# Output of a DFT surrogate for materials that may not exist

ML-r²SCAN with HSE06's shift predicts that glassy AlHfYOx (Al:Hf:Y = 47:32:21) (remark: a learned potential made the glass; this method failed a lab check) has a predicted E_Tauc of 5.78 eV.
ML-DFT (r2SCAN) gives an Ag3Mo gate electrode on a-HfO2 (remark: a learned potential made the glass) an unrelaxed work of separation of 0.72 J m-2.
ML-HSE06 with spin–orbit coupling predicts that the AlAs0.4375P0.5625–Al0.9375Ga0.0625As heterointerface grown on GaAs(001) (remark: this method failed a lab check) has a barrier height for holes going from the first layer to the second layer of -0.23 eV.
ML-RPBE predicts that the (20-21) face of Nb3Ca (P63/mmc) has a DFT-RPBE adsorption energy E_ads of S of -3.34 eV.
ML-HSE06 with spin–orbit coupling predicts that the GaAs–Si0.125Ge0.875 heterointerface grown on GaAs(001) (remark: this method failed a lab check) has a barrier height for electrons going from the first layer to the second layer of 0.02 eV.
ML-DFT (r2SCAN) gives a Ni3Cd gate electrode on a-SiO2 (remark: a learned potential made the glass) an unrelaxed work of separation of 0.34 J m-2.
ML-DFT (r2SCAN) predicts that a crystalline W3MoN4 gate electrode on a-Al2O3, with 7 interfacial O atoms per nm² (remark: a learned potential made the glass; this method failed a lab check) has an effective work function (EWF) of 5.77 eV.
ML-r²SCAN+rVV10 predicts that a dilute W dopant in zinc (P63/mmc) has a ΔH_sol (elemental solute reference) of 2.30 eV.